Estimates for ideal, clean interfaces

Crystal	Method	Remark	Work of separation [J m-2]
Fm-3m Yb(111) on P63/mcm Zr5Al3C(10-10)	ML-r²SCAN+rVV10	-	2.11
P63/mmc PtSn(10-11)/Pm-3m ZrIr3(100) junction	ML-r²SCAN+rVV10	-	3.61
P63/mmc InSe(0001)/R-3m KDyS2(0001) junction	ML-r²SCAN+rVV10	-	0.23
P6/mmm YCu5(10-10) on R-3m Sb2Te2Se(0001)	ML-r²SCAN+rVV10	this method failed a lab check: work of separation	1.72
R-3m LaCuO2(01-12)/I-42d CuGaS2(101) junction	ML-r²SCAN+rVV10	-	1.01
P4/mmm NbRu(101)/Fm-3m Ni(100) junction	ML-r²SCAN+rVV10	-	4.89
Pm-3m TiRe(100) on I41md NbAs(001)	ML-r²SCAN+rVV10	-	5.07
P63/mmc Lu(0001)/R-3m Ba2PCl(10-14) junction	ML-r²SCAN+rVV10	this method failed a lab check: work of separation	1.12
Fm-3m VH2(111)/Pm-3m YZn(111) junction	ML-r²SCAN+rVV10	-	2.13
P42/mnm TiO2(110)/F-43m TbNiSb(110) junction	ML-r²SCAN+rVV10	-	1.7
Fm-3m Pd(111) on R-3 BiI3(0001)	ML-r²SCAN+rVV10	this method failed a lab check: work of separation	1.01
P63/mcm Ta5N6(0001) on Fm-3m PtSn2(111)	ML-r²SCAN+rVV10	-	2.06